Q: What does ML-r2SCAN+U give for Cr₄CoZnO₈ (F4̄3m) (remark: without LO-TO splitting)?
A: The highest zone-center phonon frequency is 680 cm⁻¹.